Estimates for ideal, clean interfaces

Within ML-estimated r²SCAN+rVV10, a film of tetragonal FeNi(100) on tetragonal AgAlSe2(103) (remark: this method failed a lab check: work of separation) is found to have a work of separation of 2 J/m². a film of tetragonal WSi2(001) on wurtz-stannite Cu2CdSiS4(110) was studied in ML-estimated r²SCAN+rVV10 (remark: this method failed a lab check: work of separation), where its work of separation equals 1.2 J/m². Within ML-estimated r²SCAN+rVV10, Fd-3m ZrW2(110) on Fm-3m RbCl(110) (remark: this method failed a lab check: work of separation) is found to have a work of separation of 0.7 J/m². Within ML-estimated r²SCAN+rVV10, a film of AlB2-type YSi2(10-10) on fcc Rh(110) is found to have a work of separation of 4.9 J/m². I4/mmm TiAl3(112) on I4/mcm CuAl2(110) was studied in ML-estimated r²SCAN+rVV10, where its work of separation equals 2.6 J/m². Within ML-estimated r²SCAN+rVV10, a film of cubic Rb2Te(111) on orthorhombic KCuO2(010) is found to have a work of separation of 0.5 J/m². a film of tetragonal Mo5Si3(110) on orthorhombic HfSi(001) was studied in ML-estimated r²SCAN+rVV10, where its work of separation equals 3.6 J/m². a film of cubic ScPt(111) on cubic ScF3(110) was studied in ML-estimated r²SCAN+rVV10 (remark: this method failed a lab check: work of separation), where its work of separation equals 1.1 J/m².